Estimated by a model fitted to DFT

Compound & Symmetry & Case & Method & Result \\
\hline
zinc-blende InP & F-43m & complex of substitutional Cl on the P sublattice and F at a P site & estimated HSE06 & pair binding energy (Cl_P(+2) + F_P(+2) → Cl_P–F_P(+4)) -0.79 eV \\
A-La2O3 & - & nearest-neighbor pair of a chlorine interstitial and a vacant lanthanum site & surrogate HSE06 & fixed-charge binding energy for v_La(-3) + Cl_i(+1) → v_La–Cl_i(-2) 1.79 eV \\